Estimates, from a fitted model

Table. ML-estimated volume modulus [gigapascals].
MgSnSb<sub>2</sub> | 43.9
Ca<sub>9</sub>Al<sub>5</sub>N<sub>11</sub> | 113
CrMnNi | 133
SrKF<sub>3</sub> | 43.7
ScO<sub>2</sub> | 197
orthorhombic As<sub>0.04</sub>P<sub>0.96</sub> (space group Cmce) | 26.5
Ti(SO<sub>4</sub>)<sub>2</sub> | 46.6
NaTeWO<sub>2</sub>F<sub>7</sub> | 24.1
Fe<sub>3</sub>Co<sub>2</sub>O<sub>6</sub> | 175
Ca<sub>2</sub>SiSe<sub>2</sub>O<sub>10</sub> | 86
hexagonal CeRhP (space group P-62m) | 112
Ti<sub>2</sub>Ga<sub>2</sub>C | 136
SrCaCSO<sub>7</sub> | 65
Ce<sub>3</sub>Nd<sub>4</sub>Sb<sub>3</sub>O<sub>18</sub> | 142
Ba<sub>0.75</sub>Sr<sub>2.25</sub>MoTaO<sub>8.5</sub> | 89
KCr(SiO3)2 (space group C2/c) | 109
Rh0.9Ni0.1 (space group Fm-3m) | 250
tetragonal TeAs<sub>2</sub> (space group P4/nmm) | 44.7
Fe3N1.05O0.05 | 163
GaClO | 31.6
Rb0.02Tl0.98LaO3 | 134
LaGa<sub>2</sub>C<sub>2</sub> | 113
Be(IF6)F | 12.3
Au<sub>2</sub>Se | 51